Rough figures, taken from calculations and perturbed at random.

Turning to the Ge/Si(110) heterojunction, the approximate DFT (r2SCAN) conduction band offset (Ge less Si) amounts to about 0.17 eV.
The transition level above valence band (0/-1) for Si on B's site next to a vacancy of N in h-BN (P63/mmc) (remark: Si_B–v_N(0) has rearranged away from the named sites), according to approximate hybrid DFT (HSE06), is 4.56 eV.
For Fd-3m YIr2(100) on C2221 Y3TaO7(010) (remark: this method failed a lab check: work of separation), the work of separation expected from approximate r2SCAN+rVV10 is 2.95 J/m².
The predicted hole barrier from the lower sheet into the upper for a HfS3/GeS heterobilayer (remark: this method failed a lab check: barrier for holes), using approximate r2SCAN+rVV10 with HSE06 band edges, is 0.91 eV.
In the case of the magnesium–carbon complex (MgHf–CO) in hafnium oxide (Pca2_1) (remark: C_O–Mg_Hf(-2) has rearranged away from the named sites; the host may rearrange around C_O–Mg_Hf(-2)), the metastable transition level above valence band (-2/-3) from approximate hybrid DFT (HSE06) is 3.71 eV.
The value we adopt for the approximate DFT (r2SCAN) migration barrier (in all three dimensions) of migration of the bromine interstitial in rhombohedral lanthanum aluminate (charge state -1) is about 1.2 eV.
The transition level above valence band (0/-1) that approximate DFT (r2SCAN) assigns to the scandium–magnesium complex (ScHf–MgHf) in hafnium oxide (Pca2_1) is about 0.18 eV.
Property: binding energy (positive if they attract) (between neutral defects); system: C on N's site next to In on Ga's site in wurtzite GaN (P63mc); approximate hybrid DFT (HSE06) value: 0.09 eV.
We consider diffusion of the Re_Ti-Va_Ti complex in rock-salt titanium nitride, for which the approximate DFT (r2SCAN) top of the highest hop in which the guest moves is 3.9 eV.
The approximate DFT (r2SCAN) data give the partition energy (inside Ge less inside Si0.25Ge0.75) for interstitial oxygen at the interface of germanium grown on (001)-oriented Si0.25Ge0.75 (at a coverage of 1.59 × 10¹⁴ atoms cm⁻²) (remark: the alloy is an ordered stand-in) as 1.81 eV.
Density functional theory with approximate hybrid DFT (HSE06) puts the transition level above valence band (+2/+1) for a substitutional strontium impurity at the hafnium site (SrHf) in ferroelectric orthorhombic hafnium oxide (remark: the host may rearrange around Sr_Hf(+2); the host may rearrange around Sr_Hf(+1)) at about 0.00 eV.
